Surrogate-model predictions

crystal	symmetry	system	functional	remark	result
cubic Y2O3	Ia-3	nearest-neighbor pair of substitutional Ti on the Y sublattice and a La_Y substitution	ML-estimated HSE06	shallow levels aren't counted	transition level above valence band (0/-1) 5 eV
wurtzite ZnO	-	C on O's site next to Y on Zn's site	surrogate HSE06	shallow levels aren't counted	transition level above valence band (+5/+4) 0.04 eV
diamond-cubic Ge	-	Ag in place of one Ge atom paired with Ti in place of one Ge atom	surrogate HSE06	shallow levels aren't counted	0/-1 level relative to the VBM 0.16 eV
bixbyite In2O3	-	P occupying one In site as a nearest neighbour of the Mg_In substitutional defect	ML-estimated HSE06	shallow levels aren't counted	transition level above valence band (+2/+1) 0.5 eV
anatase TiO2	-	nearest-neighbor pair of an Y atom occupying a Ti site and Te substituting for O	ML-estimated HSE06	shallow levels aren't counted	energy of the +5/+3 transition above the valence band top 1.54 eV
Hf0.5Zr0.5O2 in hafnia's polar orthorhombic form, with Hf and Zr in alternate (001) planes	-	S_O-Y_Zr pair	surrogate HSE06	shallow levels aren't counted	energy of the +5/+3 transition above the valence band top 1.23 eV
bulk 2H-WS2	-	Zr-on-W substitution next to Fe on the W sublattice	ML-predicted HSE06	shallow levels aren't counted	0/-1 level relative to the VBM 0.19 eV
InGaZnO4	P2/m	Ba_In-Ti_Zn complex, an ordered alloy	ML-predicted HSE06	shallow levels aren't counted	+2/+1 ionization level above the VBM 0.23 eV
polar orthorhombic HfO2	Pca21	Cd on Hf's site next to Ni on Hf's site	ML-HSE06	shallow levels aren't counted	ε(-3/-4) referenced to the valence band edge 2.04 eV
α-quartz SiO2	-	sulfur in place of one oxygen atom beside beryllium in place of one silicon atom	estimated HSE06	shallow levels aren't counted	+2/+1 level, VBM-referenced 1.48 eV
sapphire (Al2O3)	-	nearest-neighbour configuration of S substituting for O and interstitial Cr	ML-predicted HSE06	shallow levels aren't counted	transition level above valence band (+3/+2) 1.76 eV
monoclinic Ga2O3	-	substitutional chlorine on the oxygen sublattice next to a cobalt atom at an interstitial site	surrogate HSE06	shallow levels aren't counted	transition level above valence band (+3/+2) 2.09 eV
2H-MoS2	P63/mmc	Sc replacing a Mo atom beside P replacing a S atom	ML-estimated HSE06	shallow levels aren't counted	ε(-1/-2) − E_V 0.62 eV
wurtzite AlN	P63mc	first-neighbour pair formed by Nb on the Al sublattice and substitutional B on the Al site	ML-estimated HSE06	shallow levels aren't counted	0/-1 charge-state transition energy above the VBM 5.16 eV
diamond cubic Si	Fd-3m	interstitial Co as a nearest neighbour of an extra Na atom between lattice sites	surrogate HSE06	shallow levels aren't counted	+2/+1 level, VBM-referenced 0.71 eV
wurtzite GaN	P63mc	Br_N-Li_i complex	ML-HSE06	shallow levels aren't counted	position of the +3/+1 level above the VBM 2.42 eV